Ba7ZrGa7Sn3Ir7 [R3m]
functional: ML-DFT-r2SCAN
imaginary part of the dielectric constant at a wavelength of 633 nm: 14.8